Approximate values from a learned model.

compound; functional; contact potential [eV]
NdTe(100) (Fm-3m)/FeAl3Si2(001) (Pbcn) interface; ML-r²SCAN+rVV10; -1.6
ThGe(100) (Fm-3m)/ScAl3(110) (Pm-3m) interface; ML-r²SCAN+rVV10; 0.1
Pm-3m ScAl3(110) on Fddd TiGe2(111), fit 2; ML-r²SCAN+rVV10; -0.8
Fd-3m Ti2C(100) on Pm-3m ScPd3(111); ML-r²SCAN+rVV10; -0.6
ScAl3(110) (Pm-3m)/RuB2(001) (Pmmn) interface; ML-r²SCAN+rVV10; 0.2
NiAl(110) (Pm-3m)/ScPt3(111) (Pm-3m) interface; ML-r²SCAN+rVV10; 0.0
ScPd3(111) (Pm-3m)/FeNi(101) (P4/mmm) interface; ML-r²SCAN+rVV10; -0.4
Pd2Si(10-10) (P-62m)/NiSi(111) (Pnma) interface; ML-r²SCAN+rVV10; 0.2
Ti8C5(01-12) (R-3m)/VN(100) (Fm-3m) interface; ML-r²SCAN+rVV10; 0.2
NdB6(111) (Pm-3m)/Cr3C(010) (Pnma) interface; ML-r²SCAN+rVV10; -0.6
Pd2Si(11-21) (P-62m)/ScB2(10-11) (P6/mmm) interface; ML-r²SCAN+rVV10; 1.2
W2B(101) (I4/mcm)/PtCoO2(0001) (R-3m) interface, coincidence cell 3; ML-r²SCAN+rVV10; -0.8